Crystal & Symmetry & Case & Functional & Remark & Result \\
\hline
ZrC(100)/MoSSe monolayer (Se side down) junction & - & - & ML-r2SCAN+rVV10 & - & unrelaxed work of separation 0.54 J/m² \\
Am$_{3}$Rb$_{3}$Si$_{2}$O$_{13}$ & P2$_{1}$ & - & ML-r2SCAN+U & - & mean electron mass 11.8 m_e \\
ZnCdS$_{2}$ & C2/m & - & ML-HSE06+D3 & - & electronic permittivity 5.49 \\
Zn$_{2}$SrBaO$_{2}$Se$_{2}$ & P3m1 & Li on the Zn site (LiZn) & ML-r2SCAN with HSE06 band edges & further charges may be stable & transition level above valence band (0/-1) 0.60 eV \\